compound; space group; case; functional; remark; result
CuPdLa₂Ge₄; Amm2, #38; -; ML-r2SCAN; -; heat of formation -0.77 eV atom⁻¹
Ca6Rh2Pt; Immm; neutral Ca vacancy, Ca-rich; ML-r2SCAN; -; E_f 1.66 eV
glassy Te₁₉.₄Al₁₁.₄Ta₃.₈O₆₅.₄; -; -; ML-r2SCAN+rVV10; a learned potential made the glass; Young's modulus 61 GPa
amorphous Sn46In29Si13Ga12 oxide; -; -; ML-r2SCAN with HSE06's shift; "a learned potential made the glass; this method failed a lab check"; predicted Tauc band gap 2.58 eV
glassy GeSiSbTeS (atomic ratio Ge:Si:Sb:Te:S = 37:15:4:30:14); -; -; ML-HSE06; a learned potential made the glass; predicted E_gap (excl. tail states) 1.51 eV
SbAsS₃; P3m1, #156; -; ML-HSE06 with spin-orbit coupling; -; predicted energy gap 0.95 eV
ZnMg₂O₃; Cc, #9; at 300 K; ML-r2SCAN; -; isotopically pure κ_ph 29.8 W/mK
amorphous Si42B34Mg24 oxynitride with 24% N; -; -; ML-r2SCAN; a learned potential made the glass; zero-frequency dielectric constant 6.09
MgMnTiS4; Imma; -; ML-r2SCAN; -; modulus of elasticity in shear 23.9 GPa
hexagonal NbN(101̄1) grown on orthorhombic LaGaO₃(001); -; -; ML-r2SCAN+rVV10; this method failed a lab check; work of separation 2.94 J/m²
AgCoTeO6; Cc; -; ML-r2SCAN+U; -; heat of formation -0.83 eV atom⁻¹
NaKHF; R3m, #160; -; ML-r2SCAN+U; -; effective mass of holes 5.0 m_e